ML estimates for known or invented materials.

formula  symmetry  method  plasma energy [eV]
monoclinic Y6SiC2S3  C2/m, #12  ML-DFT-r2SCAN  1.71